Estimates, from a fitted model

Columns: ML-estimated bulk modulus [GPa]; ML-estimated melting point [kelvins]; ML-estimated enthalpy of formation [eV/atom]; ML-estimated atomic volume [Å³ per atom]
Ta$_{3}$Bi$_{5.18}$Te$_{1.82}$ | 67 1276 -0.17 26.4
Fm-3m Mn$_{0.51}$Fe$_{0.49}$ | 140 1654 -0.03 11.99
GeBiB$_{3}$S$_{8}$ | 26 893 -0.46 21.1
Cr0.0194V0.9506As2 | 140 1532 -0.40 15.91
Mg$_{1.13}$Fe$_{0.87}$SiO$_{4}$ | 140 1699 -2.78 10.37
P-62m Ni1.9Ru0.1Ge | 170 1321 -0.31 11.93
I4/mmm CaEu$_{2}$Fe$_{2}$O$_{7}$ | 150 1870 -2.75 12.20
P2$_{1}$/c CrHgS$_{4}$ | 34 984 -0.44 21.7
Mg0.14Fe0.86O | 160 1682 -1.70 10.24
Na$_{2}$Ir(PO$_{4}$)$_{2}$ | 57 1118 -2.15 12.08
Mg0.43Mn0.57Cr2O4 | 200 2264 -2.47 10.59
PrTm$_{3}$Si$_{3}$S$_{12}$ | 58 1464 -1.63 22.1
TiV$_{3}$O | 190 1986 -1.11 12.46
KCaMg$_{2}$F$_{7}$ | 69 1312 -3.83 13.09
BNaO$_{10}$Si$_{4}$ | 70 1353 -2.99 11.85
CsGa$_{2}$ | 27 833 -0.23 30.9